Estimates, from a fitted model

# ML-estimated formation enthalpy [eV/atom]; ML-estimated average volume per atom [Å³]; ML-estimated highest phonon frequency [cm⁻¹]; ML-estimated Youngs modulus [GPa]; ML-estimated linear thermal expansivity [10⁻⁶/K]
La<sub>0.4</sub>Ge<sub>0.6</sub>N<sub>0.94</sub>: -0.84 15.0 762 173 7.6
YZrCu: -0.18 22 185 65 11.8
TiI4O12: -0.78 14.6 851 62 21.8
Ta5Ge3: -0.40 16.5 294 264 8.5
O9S2Ta2: -2.18 14.0 1181 79 9.8
In<sub>2</sub>C<sub>3</sub>: 0.42 15.1 1237 123 10.9
LiTmO<sub>2</sub> (lithium thulium oxide): -3.28 12.4 610 150 12.2
Dy<sub>3</sub>CrCl<sub>12</sub>: -2.27 26 344 34.5 19.9
Ti<sub>4</sub>Sn [P6<sub>3</sub>/mmc]: -0.30 17.7 273 129 10.7
Zr<sub>0.95</sub>Te<sub>0.05</sub>Br<sub>3.23</sub>: -1.61 32 271 19.8 26.9
GaSeBr: -0.92 28 314 30.0 19.3
LiEuPCl<sub>8</sub>: -1.64 26 484 21.1 24.5
AlWF<sub>9</sub>: -2.99 13.6 896 43.9 21.1
Na<sub>3</sub>MoN<sub>3</sub>: -0.47 15.2 930 68 23.5
Zn<sub>0.96</sub>Hg<sub>0.04</sub>Te: -0.57 28 189 60 8.0
HfSnSe<sub>3</sub>: -1.05 26 221 43.8 11.3
Ti<sub>3</sub>Sn: -0.38 17.9 283 119 11.6
Y<sub>3</sub>Pt<sub>4</sub>: -1.17 20 199 110 11.4
Ba<sub>11</sub>P<sub>10</sub>: -1.19 33 357 50 13.9
Ag3SbS4: -0.17 24 359 31.9 10.1
ZnH<sub>2</sub> (zinc dihydride): 0.04 11.1 1785 39.4 22.7
ZrCo<sub>5</sub>Au<sub>6</sub> [Cmmm]: -0.08 14.9 245 144 14.9
YV<sub>3</sub>Se<sub>7</sub>: -1.08 21 318 73 13.7
CsSe3 [R3m]: -0.61 34 261 16.6 36.3
NiNa<sub>2</sub>SO<sub>5</sub>: -1.82 11.8 1200 78 17.9
Ca<sub>7</sub>H<sub>12</sub>F<sub>2</sub> [P-6]: -1.13 12.4 1253 82 18.1
ZrAs<sub>0.95</sub>P<sub>0.05</sub>: -1.31 20 300 171 10.2
Pr2Pd2S5: -1.49 20 350 93 12.1
PbCaO3: -1.99 13.7 591 144 11.2
MnTl<sub>9</sub>Sb<sub>3</sub>Se<sub>2</sub>S<sub>9</sub>: -0.41 27 334 22.0 21.0
F<sub>19</sub>NaNb<sub>3</sub>Y: -3.40 14.8 750 38.6 20.1
Ti<sub>0.5</sub>Hf<sub>0.5</sub>H<sub>2</sub>: -0.48 8.1 1480 108 9.6